Estimates, from a fitted model

# ML-estimated phonon thermal conductivity [W/m·K]; ML-estimated average volume per atom [Å³/atom]; ML-estimated volume modulus [GPa]; ML-estimated Debye temperature θ_D [K]
CsSiRu2: 3.21 25.2 47.4 180
Zn0.1InAg0.9S2: 0.67 23.5 55 210
Ce0.91Fe3.68Sb11.97Ru0.32: 1.45 22.4 90 300
AgZnBiTe3: 0.500 29.2 33.2 150
CoTeSb6: 1.67 26.8 58 220
MnTeO: 3.38 18.41 54 250
NaAg4Bi2: 0.419 23.2 46.9 130
Ta0.81RuP0.8As0.2: 6.8 14.25 244 340
Ca0.0192Eu0.9408Co4N11.94: 11.6 12.04 92 430
WSeO (space group F-43m): 27.7 15.89 87 270
ZrSeO: 6.2 16.79 125 360
HfPdP: 5.6 15.49 171 290
YCd0.9Zn0.1Se3: 1.88 27.0 56 210
SrGeS3: 1.46 24.5 38.0 270
Zr1.03Se1.8S0.2: 3.11 24.7 37.4 220
NbNi2Ge: 2.36 13.13 182 230